Compound	Symmetry	Case	Theory	Remark	Result
Nb₃Ga on top of AlAs (110)	-	-	ML-r²SCAN with HSE06 band edges	this method failed a lab check	E_c − E_F at the interface 0.7 eV
monoclinic Nb₄Sn₂Ge₃Pt₃Se₁₂O₁₄	P2₁/c, no. 14	-	ML-r²SCAN+rVV10	without LO-TO splitting	highest Γ-point phonon frequency 821 1/cm
monoclinic Hf₂RhGa₃	Cm, no. 8	-	ML-r²SCAN	-	intraband plasma frequency 3.6 eV
CuSc2AsS2	R3m	-	ML-r²SCAN	without LO-TO splitting	highest Γ-point phonon frequency 343 1/cm
Ba7Sn2Hg2Po3	Fdd2	(051) surface	ML-r²SCAN	-	ionization potential 2.9 eV
cubic PbZn₂₆S₂₇	F4̄3m, no. 216	-	ML-HSE06	-	high-frequency dielectric constant ε_∞ 5.4
cubic PaSc₃Pd₁₂	Im3̄m, no. 229	-	ML-r²SCAN	-	intraband plasma frequency 3.1 eV
InAs/GaSb₀.₈₁₂₅As₀.₁₈₇₅ heterojunction grown on InP(001)	-	-	ML-HSE06 + spin-orbit coupling	this method failed a lab check	conduction-band edge of the second layer above that of the first layer 0.9 eV
tetragonal In (101) contact on trigonal MgO₂H₂ (0001), coincidence cell 2	-	-	ML-r²SCAN+rVV10 with HSE06 band edges	this method failed a lab check	E_c − E_F at the interface 4.4 eV
rhombohedral Sb	R3̄m, no. 166	dilute Nb dopant	ML-r²SCAN+rVV10	-	enthalpy of solution from the pure element 1.6 eV
cubic Sc₂MgSe₄	Fd3̄m, no. 227	aluminum at the magnesium position (Al(Mg))	ML-HSE06	further charges may be stable	(+/0) donor level above the valence band 2.0 eV
Mg3TiNbN5	Cm	-	ML-r²SCAN	-	direction-averaged phonon thermal conductivity of the isotopically pure crystal at room temperature from the Boltzmann transport equation with r2SCAN 10 W/(m·K)
monoclinic SrNb₂O₆ (011)/tetragonal Ba₂ZrS₄ (001) heterostructure	-	-	ML-r²SCAN+rVV10 with HSE06 band edges	-	valence-band edge of the film above that of the substrate -1.8 eV
rhombohedral PbBi₆O₁₂	R3̄, no. 148	-	ML-r²SCAN+rVV10	-	G-modulus 29 GPa
VS₂/1L-MoSe₂	-	-	ML-r²SCAN+rVV10 with HSE06 band edges	this method failed a lab check	E_c − E_F at the interface 1.5 eV
Te-Ge-S-Ag glass (28 at.% Ge, 18 at.% S and 7 at.% Ag, balance Te)	-	-	ML-r²SCAN+rVV10	a learned potential made the glass	density 5.2 g/cm3